{"compound": "glassy Si₀.₆₇B₀.₁₈Al₀.₁₅OxNy (N/(N+O) = 0.46)", "method": "ML-r²SCAN+rVV10", "remark": "a learned potential made the glass", "density [g/cm^3]": 2.6}
{"compound": "amorphous Ta95S5 oxide", "method": "ML-r²SCAN+rVV10", "remark": "a learned potential made the glass", "density [g/cm^3]": 7.2}
{"compound": "amorphous Co52Ti26Al22 oxide", "method": "ML-r²SCAN+rVV10", "remark": "a learned potential made the glass", "density [g/cm^3]": 4.5}
{"compound": "melt-quenched amorphous Cu₇₄La₁₇Ni₉", "method": "ML-r2SCAN", "remark": "a learned potential made the glass", "density [g/cm^3]": 8.0}
{"compound": "glassy TiOxNy (N/(N+O) = 0.38)", "method": "ML-r²SCAN+rVV10", "remark": "a learned potential made the glass", "density [g/cm^3]": 4.2}
{"compound": "glassy Sr₀.₆₆Si₀.₃₄O₁.₃₄", "method": "ML-r²SCAN+rVV10", "remark": "a learned potential made the glass", "density [g/cm^3]": 4.0}
{"compound": "glassy N₂₁Ta₇₉", "method": "ML-r2SCAN", "remark": "a learned potential made the glass", "density [g/cm^3]": 15.4}
{"compound": "amorphous Ge55Zr27Cu18", "method": "ML-r2SCAN", "remark": "a learned potential made the glass", "density [g/cm^3]": 6.8}